Calculated results with some random noise added

[approximate HSE06] B4 zinc monoxide, Ag_Zn–Na_Zn center: charge-state transition level (0/-1) referenced to the VBM = 0.45 eV
[approximate HSE06] zircon (ZrSiO4), Y_Zr–Y_Zr center: charge-state transition level (-1/-2) under the CBM = 5.6 eV
[approximate HSE06] diamond-cubic carbon, vacancy-assisted diffusion of substitutional bismuth on carbon sites, singly negative (remark: r2SCAN's barrier changed by -0.99 eV from the smaller supercell to the larger, so it may not be converged in the cell's size): barrier to long-range migration in three dimensions = 10.43 eV
[approximate HSE06] rock-salt magnesium monoxide, F_O–Li_Mg center: pair binding energy (Fermi energy at mid-gap, energy released on pairing) = 0.31 eV
[approximate HSE06] monoclinic HfO2 [P21/c], Sn on Hf's site next to interstitial Cu: charge-state transition level (+2/+1) referenced to the VBM = 2.38 eV
[approximate r²SCAN] hcp elemental ruthenium, vacancy-assisted diffusion of substitutional palladium on ruthenium sites: barrier to long-range migration in three dimensions = 2.19 eV
[approximate HSE06] zinc-blende gallium(III) antimonide, vacancy-assisted diffusion of substitutional indium on gallium sites, triply negative: barrier to long-range migration in three dimensions = 1.61 eV
[approximate r²SCAN] hexagonal lanthanum sesquioxide, interstitial titanium diffusion, net charge +4 (remark: The lowest form's or the saddle's largest moves, in the smaller cell and then in HSE06, add up to over 0.8 Å, so HSE06's value is less sure): energy barrier for migration within the (0 0 1) plane = 1.14 eV